Estimated by a model fitted to DFT

Formula & Symmetry & System & Functional & Remark & Result \\
\hline
fluorite CaF2 & - & 1NN complex of the Cu_i defect with a single Si atom replacing Ca & ML-estimated HSE06 & shallow levels aren't counted & energy of the -1/-2 transition above the valence band top 8.8 eV \\
rutile GeO2 & - & N_O substitution next to a Mn atom at an interstitial site & estimated HSE06 & shallow levels aren't counted & transition level for +2/+1 relative to the VBM 1.89 eV \\
diamond cubic Si & Fd-3m & V_Si-Co_i pair & estimated HSE06 & shallow levels aren't counted & location of ε(+1/0) above the valence band edge 0.13 eV \\
β-Ga2O3 & C2/m & complex of Se substituting for O and Mg on the Ga sublattice at nearest-neighbour separation & estimated HSE06 & shallow levels aren't counted & +1/-1 ionization level above the VBM 1.97 eV \\
monoclinic HfO2 & - & nearest-neighbor pair of an Y_Hf substitution and a nickel atom occupying a hafnium site & estimated HSE06 & shallow levels aren't counted & -3/-4 level relative to the VBM 5.41 eV \\
rutile TiO2 & - & Ga_Ti-Re_Ti complex & surrogate HSE06 & shallow levels aren't counted & +1/0 level relative to the VBM 2.56 eV \\
zinc-blende GaSb & - & Sn on the Ga site paired with interstitial H & estimated HSE06 & shallow levels aren't counted & +2/0 level, VBM-referenced 0.12 eV \\
wurtzite ZnO & - & extra Ni atom between lattice sites with the Al-on-Zn substitution as its nearest neighbour & estimated HSE06 & shallow levels aren't counted & +2/+1 thermodynamic level (from VBM) 1.67 eV \\
β-Si3N4 & - & Be on the Si sublattice paired with an interstitial O atom at nearest-neighbour distance & surrogate HSE06 & shallow levels aren't counted & energy of the -2/-4 transition above the valence band top 3.63 eV \\
cubic GaAs & - & F on the As site paired with a Li_i interstitial & surrogate HSE06 & shallow levels aren't counted & thermodynamic charge transition level (+3/+1) from the valence band 0.29 eV \\
zinc-blende SiC & - & first-neighbour pair formed by a single K interstitial and a vacant C site & ML-predicted HSE06 & shallow levels aren't counted & position of the +2/+1 level above the VBM 1.2 eV \\
alpha-quartz SiO2 & P3221 & Br_O-Li_i complex & ML-estimated HSE06 & shallow levels aren't counted & transition level above valence band (0/-2) 7.55 eV \\
wurtzite GaN & - & complex of an extra N atom between lattice sites and W at a site normally held by Ga at nearest-neighbour separation & surrogate HSE06 & shallow levels aren't counted & ε(+2/+1) − E_V 1.56 eV \\
tetragonal SrTiO3 & - & S at a site normally held by O and interstitial Ni on neighbouring sites & estimated HSE06 & shallow levels aren't counted & ε(+6/+4) referenced to the valence band edge 1.15 eV \\
monoclinic ZrO2 & - & interstitial Co atom next to a single La atom replacing Zr & ML-estimated HSE06 & shallow levels aren't counted & transition level above valence band (-1/-2) 4.98 eV \\
HfZrO4 & Pc & single P atom replacing O adjacent to Na occupying one Hf site, an ordered alloy & ML-estimated HSE06 & shallow levels aren't counted & thermodynamic charge transition level (0/-2) from the valence band 3.19 eV \\